Surrogate-model predictions:

Formula	Symmetry	Case	Functional	Remark	Result
Ti$_{2}$RhSc	P2$_{1}$/m	-	ML-r2SCAN	-	estimated band gap 0.0 eV
NaMg$_{2}$(BO$_{3}$)F$_{2}$	C2	sodium diffusion via vacancies, ion charge: 1, path: the easiest	ML-r²SCAN on a learned potential's paths	-	activation barrier for hopping 0.5 eV
Hf2Pd on ZnS(110)	-	-	ML-r2SCAN	-	specific interface energy γ$_{i}$ 0.0 J/m^2
monolayer GaS on ZrC(100)	-	-	ML-r²SCAN+rVV10	-	unrelaxed work of separation W$_{sep}$ 0.5 J/m^2
YAl$_{3}$F$_{12}$	R3	(0001) surface, from the bulk band edges	ML-r2SCAN	-	ionization potential 11.1 eV
film of Au$_{3}$Zn on GaN(000$\bar{1}$)	-	-	ML-r²SCAN with HSE06 band edges	this method failed a lab check	Schottky barrier to the conduction band 1.8 eV
amorphous Ni88B8Mo4	-	-	ML-r2SCAN	a learned potential made the glass; the modulus is about 15% above a fully relaxed glass's	E 129 GPa
CdAl$_{3}$SiN$_{5}$	P2$_{1}$	(111) surface, from the bulk band edges	ML-r²SCAN+rVV10	-	ionization potential 5.8 eV
Sr4Au3NbO12	Im-3m	-	ML-r²SCAN+U	-	estimated band gap 0.0 eV
Cd2ZnS3	Imm2	at 300 K	ML-r2SCAN	-	isotope-pure lattice thermal conductivity (LTC) 11 W/m-K
Ba6Li3Ge3RuO16	R-3m	-	ML-r2SCAN	-	m$_{h}$ 10 m₀
Si$_{0.14}$Sb$_{0.34}$Se$_{0.52}$ glass	-	-	ML-r²SCAN with HSE06's shift	a learned potential made the glass; this method failed a lab check	estimated Tauc gap 1.3 eV
Y$_{3}$GaO$_{6}$	R$\bar{3}$	-	ML-r²SCAN+rVV10	-	m$_{e}$* 0.5 m₀
Lu$_{6}$Mg$_{6}$Ga$_{14}$Co$_{3}$Mo$_{3}$	P$\bar{4}$	-	ML-r²SCAN, quasi-harmonic to first order	-	α$_{V}$/3 at 300 K (r2SCAN) 13 ppm/K
AgSrF$_{3}$	P$\bar{1}$	Ag/Sr site exchange, charge: 0	ML-r2SCAN	-	formation energy of a close antisite pair 0.8 eV
Ti$_{6}$IrN	P$\bar{1}$	neutral nitrogen vacancy defect, N-rich	ML-r2SCAN	-	formation energy 4.6 eV
B$_{0.67}$Ge$_{0.22}$Hf$_{0.11}$O$_{1.665}$ glass	-	-	ML-r²SCAN+rVV10	a learned potential made the glass	ΔE$_{f}$ -2.5 eV atom⁻¹
ErHf$_{3}$N$_{4}$	Pm$\bar{3}$m	(100) surface	ML-r2SCAN	-	work function 1.9 eV
I4mm Pb2ZrTiO6(100) [perovskite (110)] on Pnma YAlO3(110)	-	-	ML-r²SCAN+rVV10 with HSE06 band edges	-	E$_{v}$(Pb$_{2}$ZrTiO$_{6}$) - E$_{v}$(YAlO$_{3}$) 1.1 eV
Hf$_{2}$Ta$_{2}$C$_{3}$	C2/m	(001) surface	ML-r2SCAN	-	surface energy 2.5 J/m^2
Ag3ScF6	R-3	-	ML-r2SCAN	-	m$_{e}$* 0.6 m₀
Ge$_{2}$TaO$_{2}$Cl	P3$_{1}$21	(01$\bar{1}$3) surface	ML-r2SCAN	-	work function 4.6 eV
Sc(NaBaSe2)3	R-3c	-	ML-r²SCAN+rVV10	without LO-TO splitting	ω$_{max}$(Γ) 241 cm^-1
Sb$_{2}$Te$_{2}$Se	R$\bar{3}$m	fluorine substitutional on selenium, in the growth that favours it most	ML-r²SCAN+rVV10 with HSE06 band edges	further charges may be stable	formation energy with the Fermi level at midgap 1.0 eV
MoSi$_{2}$(110) contact to 1L-MoSSe (Se side down)	-	-	ML-r²SCAN+rVV10 with HSE06 band edges	this method failed a lab check	Schottky barrier to the conduction band 0.7 eV
BaPbTi2O6	R3m	-	ML-r²SCANh	-	high-frequency relative permittivity 5.8
NbW2MoS8	Pmm2	(113) surface	ML-r²SCAN+rVV10	-	surface energy 1.0 J/m^2
In$_{0.4375}$Al$_{0.5625}$As$_{0.75}$Sb$_{0.25}$/Al$_{x}$Ga$_{1-x}$Sb (x = 0.125), pseudomorphic on InP(110)	-	-	ML-HSE06 with spin–orbit coupling	this method failed a lab check	E$_{v}$(In$_{0.4375}$Al$_{0.5625}$As$_{0.75}$Sb$_{0.25}$) - E$_{v}$(Al$_{0.125}$Ga$_{0.875}$Sb) -0.8 eV
Y$_{2}$P$_{4}$O$_{13}$	C2/c	oxygen diffusion via vacancies, ion charge: -2, path: the easiest	ML-HSE06 on a learned potential's paths	-	activation barrier for hopping 0.8 eV
C3H7N11O2	Cc	-	ML-r²SCAN+rVV10	-	shear modulus 9 GPa
CeSiC$_{2}$	I$\bar{4}$2d	(110) surface	ML-r2SCAN	-	ionization potential 3.6 eV
Cu$_{2}$FeGeS$_{4}$	Pmn2$_{1}$	(010) surface	ML-r2SCAN	-	fluorine adsorption energy calculated with the r²SCAN functional 0.7 eV